Estimated by a model fitted to DFT

At the ML-HSE06 level, the As_O-N_O complex in polar orthorhombic HfO2 (remark: shallow levels aren't counted) shows a transition level above valence band (+4/+2) of 2.11 eV.